Approximate values from a learned model for known or invented materials (not simulated directly):

With ML-r2SCAN and r2SCAN+rVV10, we obtain for AgLaBaTe2Se in P1 a static permittivity of 15.2.